Estimates, from a fitted model

Columns: ML-estimated electron affinity E_A [electron volts]; ML-estimated elastic modulus [GPa]; ML-estimated band gap [eV]; ML-estimated formation enthalpy [eV/atom]
ZnHg0.1Cd0.9C4S4N4 is 3.09 19 3.7 0.08
cesium magnesium tin oxide (Cs2MgSn3O8) is 2.20 100 3.9 -2.12
Zn2CaGeO4 (#144) is 2.67 100 3.4 -2.06
Zn0.82Mg0.18O is 4.17 120 3.6 -2.04
Nd3CaRbI9Br3 is 2.71 21 3.4 -1.82
In2Na2SiSe6 (#9) is 3.78 28 2.6 -0.87
AsCl5 is 4.85 12 3.0 -0.59
Li0.92Rb0.08F is -1.57 90 12.2 -3.19
OTe is 4.29 58 2.2 -0.81
OH6NSnF3 is 2.07 26 4.7 -1.21
zinc tin nitride (Zn0.95Sn1.05N2) is 4.76 180 1.3 -0.15
barium strontium oxide (Ba0.2Sr0.8O) is 0.48 130 4.9 -3.01
Cs-K-Au compound Cs0.85K0.15Au is 1.70 21 2.1 -0.32
thulium europium magnesium sulfide (Tm0.42Eu0.58Mg3S4) (#223) is 3.46 100 2.4 -1.88
ReH12C4Se2Br4 is 3.52 13 2.3 -0.23
magnesium tin oxide (Mg1.2Sn0.8O2) is 2.72 110 2.7 -2.33
Ag3CdKC6N6 is 2.36 19 4.4 0.24
MnHg(SCO)4 is 3.33 22 3.2 -0.66
Sn3Se4S2 is 5.02 49 1.4 -0.46